Estimated by a model fitted to DFT

Q: What does ML-predicted r2SCAN+rVV10 give for cubic Co(110)/cubic RbCl(100) (remark: this method failed a lab check: work of separation)?
A: The work of separation (WoS) is 0.42 J/m^2.

Task: estimate the ML-predicted r2SCAN+rVV10 result for hexagonal TaB2(10-11)/rhombohedral Bi(01-12).
Answer: work of separation (WoS) 1.3 J/m^2

Q: What does ML-predicted r2SCAN+rVV10 give for P6/mmm ZrB2(10-11) on I41/amd Mo2N(001)?
A: The work of separation (WoS) is 3.66 J/m^2.

Q: What does ML-predicted r2SCAN+rVV10 give for P4/mmm FePd(001) on Pm-3m FeRh(100)?
A: The work of separation (WoS) is 5.15 J/m^2.

Task: estimate the ML-predicted r2SCAN+rVV10 result for P-3m1 ZrS2(0001) on I4/mmm Rb2CaH4(001).
Answer: work of separation (WoS) 0.21 J/m^2

Task: estimate the ML-predicted r2SCAN+rVV10 result for I41/amd YSi2(103) on Pm-3m LuPd(100).
Answer: work of separation (WoS) 2.73 J/m^2

Q: What does ML-predicted r2SCAN+rVV10 give for orthorhombic Cr3C(010)/monoclinic TaAs2(20-1)?
A: The work of separation (WoS) is 4.18 J/m^2.

Q: What does ML-predicted r2SCAN+rVV10 give for tetragonal TiAl(001)/tetragonal Ta2Ni(211)?
A: The work of separation (WoS) is 4.88 J/m^2.

Task: estimate the ML-predicted r2SCAN+rVV10 result for cubic ScPt3(111)/rhombohedral CaSnO3(0001) (remark: this method failed a lab check: work of separation).
Answer: work of separation (WoS) 1.45 J/m^2

Q: What does ML-predicted r2SCAN+rVV10 give for rhombohedral YOF(01-12)/orthorhombic GeSe(100)?
A: The work of separation (WoS) is 0.51 J/m^2.

Q: What does ML-predicted r2SCAN+rVV10 give for cubic BaO(100)/tetragonal Cu2ZnGeTe4(001)?
A: The work of separation (WoS) is 1.03 J/m^2.

Q: What does ML-predicted r2SCAN+rVV10 give for Al(111) on top of Ta-ended TaB2(0001) (remark: this method has passed no lab check, and failed one on pairs that react)?
A: The interfacial cleavage energy is 4.1 J/m^2.

Q: What does ML-predicted r2SCAN+rVV10 give for monoclinic CuAl(001)/orthorhombic CaSnO3(010) (remark: this method failed a lab check: work of separation)?
A: The work of separation (WoS) is 2.28 J/m^2.

Task: estimate the ML-predicted r2SCAN+rVV10 result for Cmc21 BaMgF4(010) on Pnma CaSnO3(010).
Answer: work of separation (WoS) 0.76 J/m^2

Task: estimate the ML-predicted r2SCAN+rVV10 result for rhombohedral Ti2O3(0001)/hexagonal Ti2AlN(0001).
Answer: work of separation (WoS) 3.19 J/m^2

Task: estimate the ML-predicted r2SCAN+rVV10 result for hexagonal InGaO3(11-20)/cubic CsCl(110).
Answer: work of separation (WoS) 0.65 J/m^2

Task: estimate the ML-predicted r2SCAN+rVV10 result for Mo(110) on PdCoO2(01−12) (delafossite structure) (remark: this method has passed no lab check, and failed one on pairs that react).
Answer: interfacial cleavage energy 3.61 J/m^2

Q: What does ML-predicted r2SCAN+rVV10 give for orthorhombic YGe3(001)/hexagonal Ta3AlC2(0001)?
A: The work of separation (WoS) is 3.48 J/m^2.

Q: What does ML-predicted r2SCAN+rVV10 give for Pb(001) on top of Ta2O5(100) (remark: this method failed a lab check: a work of adhesion's change between two substrates)?
A: The interfacial cleavage energy is 0.43 J/m^2.

Q: What does ML-predicted r2SCAN+rVV10 give for trigonal CaI2(0001)/rhombohedral RbLuS2(0001)?
A: The work of separation (WoS) is 0.15 J/m^2.

Task: estimate the ML-predicted r2SCAN+rVV10 result for hexagonal V2AlC(0001)/orthorhombic Ag3Sn(021).
Answer: work of separation (WoS) 3.44 J/m^2

Task: estimate the ML-predicted r2SCAN+rVV10 result for trigonal Sc2C(0001)/cubic NiAl(110).
Answer: work of separation (WoS) 3.28 J/m^2

Task: estimate the ML-predicted r2SCAN+rVV10 result for Rh(111) on LaOBr(001) (matlockite structure) (remark: this method failed a lab check: a work of adhesion's change between two substrates).
Answer: interfacial cleavage energy 0.55 J/m^2

Q: What does ML-predicted r2SCAN+rVV10 give for Al3Sc(111) on top of YB2(10−11) (remark: this method has passed no lab check, and failed one on pairs that react)?
A: The interfacial cleavage energy is 2.44 J/m^2.